Surrogate-model predictions

formula	space group	system	functional	remark	result
zincblende indium phosphide	F-43m	pair made of a Zr-for-In substitution and a Re-for-In substitution	ML-HSE	shallow levels aren't counted	transition level ε(3+/2+) measured from the VBM 0.3 eV
cassiterite (tin dioxide)	-	pair made of a Zn-for-Sn substitution and a Mg-for-Sn substitution	estimated HSE	shallow levels aren't counted	transition level ε(+/0) measured from the VBM 0.26 eV
alpha-alumina	R-3c	pair made of a Ni interstitial defect and a Ni interstitial defect	ML-HSE	shallow levels aren't counted	transition level ε(-/2-) measured from the VBM 7.87 eV
2H-tungsten disulfide	P6_3/mmc	pair made of a W vacancy defect and a Mg-for-W substitution	surrogate HSE	-	binding energy Eb (Fermi level in the middle of the gap, isolated defects minus complex) 1.21 eV
beta-Ga2O3	C2/m	interstitial Ga next to interstitial Ga	ML-estimated HSE	shallow levels aren't counted	transition level ε(4+/2+) measured from the VBM 3.08 eV
rocksalt magnesium oxide	-	pair made of a vanadium interstitial defect and an O vacancy defect	ML-predicted HSE	-	binding energy Eb ((Vac_O–vanadium_i)^••• from Vac_O^• + vanadium_i^••, isolated defects minus complex) 0.04 eV
IGZO	P2/m	pair made of a Sc-for-Zn substitution and a S-for-O substitution, alloy in an ordered configuration	ML-estimated HSE	-	binding energy Eb ((S_O–Sc_Zn)^• from S_O^× + Sc_Zn^•, isolated defects minus complex) -0.16 eV
fluorite calcium fluoride	-	pair made of a Na interstitial defect and a B-for-Ca substitution	surrogate HSE	shallow levels aren't counted	transition level ε(0/-) measured from the VBM 8.43 eV
tetragonal tin monoxide	-	pair made of an O vacancy defect and a Te-for-O substitution	ML-predicted HSE	shallow levels aren't counted	transition level ε(2+/0) measured from the VBM 0.3 eV
zinc-blende SiGe	F-43m	B on Si's site next to Zr on Ge's site, an ordered alloy	estimated HSE	-	binding energy Eb ((B_Si–Zr_Ge)′ from B_Si′ + Zr_Ge^×, isolated defects minus complex) 0.26 eV
C	Fd-3m	P on C's site next to interstitial vanadium (V, which isn't a vacancy)	ML-HSE	-	binding energy Eb ((P_C–vanadium_i)^•• from P_C^• + vanadium_i^•, isolated defects minus complex) -0.7 eV
monoclinic ZrO2	P21/c	F on O's site next to In on Zr's site	ML-estimated HSE	-	binding energy Eb (Fermi level in the middle of the gap, isolated defects minus complex) 0.48 eV
2H-molybdenum disulfide	P6_3/mmc	pair made of a Re-for-Mo substitution and a Li-for-Mo substitution	ML-HSE	shallow levels aren't counted	transition level ε(0/-) measured from the VBM 0.26 eV
diamond cubic silicon	-	pair made of a Li interstitial defect and a Se substitutional	surrogate HSE	-	binding energy Eb ((Se_Si–Li_i)^• from Se_Si^× + Li_i^•, isolated defects minus complex) 0.49 eV
GeO2	P3121	C migration by the interstitial mechanism, α-quartz, charge 0	surrogate r²SCAN	-	migration barrier 1.52 eV
wurtzite beryllium oxide	-	pair made of a P-for-O substitution and a Ga-for-Be substitution	surrogate HSE	shallow levels aren't counted	transition level ε(2+/+) measured from the VBM 2.16 eV
ZnS	F-43m	Al migration by the interstitial mechanism, zinc-blende, charge +1	ML-r²SCAN	-	migration barrier 1.07 eV
YAG	Ia-3d	migration of the Bi interstitial, garnet, q=+5	ML-estimated HSE	-	migration barrier 2.09 eV
yttrium oxide	Ia-3	migration of the Ar interstitial, bixbyite, q=-2	ML-r²SCAN	-	migration barrier 1.59 eV
disilicon dinitride oxide	Cmc2_1	pair made of O on the N site and a Ca-for-Si substitution	estimated HSE	shallow levels aren't counted	transition level ε(-/3-) measured from the VBM 6.24 eV
rhombohedral lanthanum aluminate	R-3c	pair made of a Li interstitial defect and a Re-for-Al substitution	surrogate HSE	shallow levels aren't counted	transition level ε(5+/4+) measured from the VBM 1.85 eV
scandium oxide	Ia-3	migration of the Be interstitial, bixbyite, q=+2	estimated r²SCAN	-	migration barrier 1.75 eV
gallium arsenide	F-43m	diffusion of As-site Si via As vacancies, zinc-blende, q=-1	ML-predicted r²SCAN	-	migration barrier 2.54 eV
antiferrodistortive strontium titanate	-	pair made of a Mn interstitial defect and an As-for-O substitution	ML-HSE	-	binding energy Eb ((As_O–Mn_i)^× from As_O′ + Mn_i^•, isolated defects minus complex) 0.48 eV
hafnium silicate	I4_1/amd	migration of the Fe interstitial, zircon-type, q=+2	ML-r²SCAN	-	migration barrier 0.55 eV
monoclinic hafnium oxide	-	pair made of a Si-for-Hf substitution and a P-for-O substitution	ML-predicted HSE	shallow levels aren't counted	transition level ε(-/3-) measured from the VBM 5.56 eV
zincblende boron arsenide	-	pair made of a Te-for-As substitution and a Cl-for-As substitution	surrogate HSE	-	binding energy Eb ((Cl_As–Te_As)′ from Cl_As^× + Te_As^• + 2 e⁻, isolated defects minus complex) 0.39 eV
gallium nitride	P6_3mc	migration of the W interstitial, wurtzite, q=+6	surrogate r²SCAN	-	migration barrier 2.12 eV
SiC	P63mc	Ti migration by the vacancy mechanism, 4H, on C's site, paired with a vacancy of C, charge 0	ML-predicted r²SCAN	-	migration barrier 4.87 eV
A-lanthanum oxide	-	pair made of a Ni interstitial defect and an Ag-for-La substitution	ML-HSE	shallow levels aren't counted	transition level ε(-/2-) measured from the VBM 3.22 eV
BN	F-43m	Li on B's site next to interstitial O	ML-HSE	-	binding energy Eb (Fermi level at the valence band maximum, isolated defects minus complex) 2.23 eV
zinc-blende CdTe	F-43m	O on Te's site next to Se on Te's site	ML-predicted HSE	-	binding energy Eb (Fermi level at the valence band maximum, isolated defects minus complex) 0.06 eV